According to ML-r2SCAN+rVV10, Fm-3m SrS(100) on 4H SiC(0001)B, fit 2 (remark: this method failed a lab check) has a work of interfacial separation of 1.42 J m⁻².